AgSi2S4 [Fd-3m] by ML-r²SCAN -> shear modulus 23 GPa
amorphous Hf0.9Al0.1O1.95 on monolayer MoS2 by ML-r2SCAN with hybrid band edges (remark: a learned potential made the glass; this method failed a lab check) -> electron barrier 2.3 eV
ZnIn2Ga2 [P-3m1] by ML-GGA-PBEsol -> shear modulus 10 GPa
LaS (100) grown on AgCl (110), lattice match 4 by ML-r2SCAN+rVV10 (remark: this method failed a lab check) -> work of separation 1.5 J/m²
HfIr3 on ZnO(0001) by ML-r²SCAN -> interface energy -0.5 J/m²
Ca-Mn-Ga compound CaMnGa3 [I-4m2], (001)-oriented surface by ML-r²SCAN -> adsorption energy of S by r2SCAN -2.4 eV
Y6SnIrSe2Cl3O16 [Amm2] by ML-r²SCAN (remark: without LO-TO splitting) -> highest zone-center phonon frequency 834 cm-1
diamond (111) covered by ErSi by ML-r²SCAN -> interface energy 3.1 J/m²
C24H28LiN8S4Sm [I-4] by ML-r2SCAN+rVV10 -> hole mass 9 m_e
barium aluminum nitride (Ba3AlN3) [P63/m], (11-22)-oriented surface by ML-r²SCAN -> surface energy 0.5 J/m2
Mg-Ga compound Mg4Ga [I4/m], (110)-oriented surface by ML-RPBE -> adsorption energy of H by RPBE 0.0 eV
Zn3PN (100) [Pm-3m] with an Y5Si3 (10-10) overlayer by ML-r2SCAN+rVV10 with HSE06 band edges (remark: this method failed a lab check) -> electron barrier 0.4 eV
InAs/InGaP (In content 93.75%), strained to InAs (110) by ML-HSE06 + spin-orbit coupling (remark: this method failed a lab check) -> electron barrier from the first layer into the second 0.3 eV
potassium calcium manganese chloride (KCaMnCl5) [C2/c], V_K, in the growth that favours it most by ML-r2SCAN+rVV10 with HSE06 band edges (remark: further charges may be stable) -> formation energy with Fermi level in mid gap 0.0 eV
La2Mg4PdPt [Amm2] by ML-r²SCAN -> estimated band gap 0.0 eV
non-crystalline Bi0.71Si0.29O1.645 by ML-r2SCAN with HSE06's shift (remark: a learned potential made the glass; this method failed a lab check) -> estimated Tauc gap 3.6 eV